Surrogate-model predictions

At the ML-predicted HSE06 hybrid DFT level, a Br–Nb defect pair (Br_O–Nb_Hf) in monoclinic hafnium oxide (P21/c) (remark: shallow levels aren't counted) shows a charge-state transition level (2+/1+) referenced to the VBM of 3.34 eV.